| Crystal | Space group | Case | Functional | Remark | Result |
|---|---|---|---|---|---|
| AcNi5 | P6/mmm, #191 | - | ML-r2SCAN | - | saturation magnetization 0.25 T |
| CdAsO3 | P-1, #2 | - | ML-HSE06 | - | predicted band gap with SOC 3.9 eV |
| LaTi2GaSn | Imm2, #44 | - | ML-r2SCAN | - | Ranganathan–Ostoja-Starzewski anisotropy index 0.6 |
| Sc4RuRh2 | R-3m, #166 | - | ML-r2SCAN | - | predicted band gap with SOC 0.0 eV |
| Ba2SnO4 | I4/mmm, #139 | - | ML-r2SCAN | - | birefringence 0.03 |
| GdLuErH3O3 | Imm2, #44 | - | ML-HSE06 | 4f moments left out | maximum local moment m_max 7 Bohr magnetons |
| RbAl5S8 | C2/m, #12 | - | ML-r2SCAN shifted to the HSE06 gap | - | predicted absorption onset relative to the band gap 0.51 eV |
| YSiFeO5 | P3_1, #144 | - | ML-r2SCAN | - | effective d33 along the optimum direction 7 pC/N |
| Ba2Cu2P2Te2O13 | C2/c | - | ML-r2SCAN shifted to the HSE06 gap | - | RI (long-wavelength limit) 1.8 |
| LaNiAu | C2/m, #12 | - | ML-r2SCAN | - | resistivity–mean free path product along the best axis 14 ×10⁻¹⁶ Ω m² |
| FeAgSi2P4 | I-4, #82 | missing P atom (v_P) | ML-r2SCAN with HSE06 band edges | further charges may be stable | (0/-1) acceptor level below the conduction band 0.5 eV |
| Eu6In4Pb5 | P-3, #147 | - | ML-r2SCAN | - | ε2^inter(0.75 eV) 39 |